At the ML-HSE06+SOC level, GaAs/GaAs0.4375Sb0.5625 on GaAs(110) (remark: this method failed a lab check) shows a hole barrier from the first layer into the second of -0.8 eV.

At the ML-HSE06+SOC level, an InGaSb (In content 6.25%)/In0.0625Ga0.9375As0.3125Sb0.6875 heterostructure on In0.3125Al0.6875As0.4375Sb0.5625(001) (remark: this method failed a lab check) shows a hole barrier from the first layer into the second of 0.1 eV.